Machine-learning estimates, not calculations

rhombohedral LaAlO3, N_O substitutional defect with the Si_Al substitutional defect as its nearest neighbour; ML-estimated HSE06 (remark: shallow levels aren't counted); transition level above valence band (+2/+1) 1.17 eV
wurtzite ZnO, nearest-neighbor pair of an extra, interstitial C atom and Ti in place of one Zn atom; surrogate HSE06 (remark: shallow levels aren't counted); +2/+1 charge-state transition energy above the VBM 2.15 eV
rutile GeO2, substitutional F on the O site with the C_O substitutional defect as its nearest neighbour; estimated HSE06 (remark: shallow levels aren't counted); transition level above valence band (+7/+5) 0.42 eV
monoclinic Ga2O3, nearest-neighbour configuration of the Ga interstitial and a single Li atom replacing Ga; ML-predicted HSE06 (remark: shallow levels aren't counted); position of the +2/+1 level above the VBM 0.72 eV
wurtzite GaN (P63mc), nearest-neighbour configuration of Li at an interstitial site and Cl on the N sublattice; ML-HSE06 (remark: shallow levels aren't counted); +3/+1 level, VBM-referenced 2.51 eV
anatase TiO2 (I41/amd), P_Ti-Fe_i pair; ML-HSE06 (remark: shallow levels aren't counted); transition level above valence band (+3/+2) 2.33 eV
alpha-SnO (P4/nmm), complex of Ge in place of one Sn atom and Zn substituting for Sn; ML-predicted HSE06 (remark: shallow levels aren't counted); E(-1/-2) − E_VBM 0.53 eV
4H-SiC, B substituting for Si next to Mg substituting for Si; ML-HSE06 (remark: shallow levels aren't counted); 0/-1 level, VBM-referenced 0.7 eV
Si, complex of a substitutional arsenic atom and an interstitial vanadium atom; ML-estimated hybrid DFT (HSE06) (remark: shallow levels aren't counted); (0/+) level relative to the valence band maximum 0.82 eV
monoclinic HfO2, Ti at a site normally held by Hf and the Ta-on-Hf substitution on neighbouring sites; ML-HSE06 (remark: shallow levels aren't counted); energy of the 0/-1 transition above the valence band top 4.78 eV
monoclinic ZrO2 (P21/c), one Fe atom in place of a host Zr atom adjacent to substitutional Cd on the Zr site; ML-predicted HSE06 (remark: shallow levels aren't counted); E(+2/+1) − E_VBM 0.25 eV
bulk hexagonal BN, Fe_B-Sr_B pair; ML-predicted HSE06 (remark: shallow levels aren't counted); -1/-2 thermodynamic level (from VBM) 4.19 eV
bixbyite In2O3 (Ia-3), Be on In's site next to Zr on In's site; ML-predicted HSE06 (remark: shallow levels aren't counted); +2/+1 level, VBM-referenced 0.59 eV
fluorite CeO2, W_Ce-Zr_Ce pair; ML-estimated HSE06 (remark: shallow levels aren't counted); position of the 0/-1 level above the VBM 3.4 eV
α-quartz SiO2, Re_Si-Sn_Si pair; surrogate HSE06 (remark: shallow levels aren't counted); transition level above valence band (+3/+2) 0.63 eV
wurtzite BeO, complex of germanium substituting for beryllium and substitutional potassium on the beryllium sublattice; ML-HSE06 (remark: shallow levels aren't counted); E(+2/+1) − E_VBM 0.84 eV
α-Al2O3, Ta on Al's site next to Ti on Al's site; surrogate HSE06 (remark: shallow levels aren't counted); -1/-2 charge-state transition energy above the VBM 7.59 eV
HfZrO4 (Pc), nearest-neighbor pair of a Na interstitial and the O vacancy, an ordered alloy; ML-predicted HSE06 (remark: shallow levels aren't counted); +1/0 thermodynamic level (from VBM) 4.75 eV
β-Si3N4, O on N's site next to interstitial Si; ML-predicted HSE06 (remark: shallow levels aren't counted); energy of the -2/-3 transition above the valence band top 5.46 eV
2H-WS2 (P63/mmc), complex of a vacant sulfur site and a sodium interstitial; estimated HSE06 (remark: shallow levels aren't counted); +1/0 level relative to the VBM 0.51 eV
C-type Sc2O3, complex of interstitial N and Fe on the Sc sublattice at nearest-neighbour separation; ML-estimated HSE06 (remark: shallow levels aren't counted); E(+2/+1) − E_VBM 1.78 eV
Si2N2O (Cmc21), nearest-neighbor pair of interstitial Co and a V_N vacancy; ML-estimated HSE06 (remark: shallow levels aren't counted); thermodynamic charge transition level (+3/+2) from the valence band 0.05 eV
SiGe, ordered as zinc blende (the real alloy is random), As atom occupying a Si site next to an I atom occupying a Ge site; ML-estimated HSE06 (remark: shallow levels aren't counted); position of the +2/+1 level above the VBM 0.7 eV
diamond, O occupying one C site and substitutional Ga on the C site side by side; ML-estimated HSE06 (remark: shallow levels aren't counted); ε(0/-1) above the valence band maximum 3.05 eV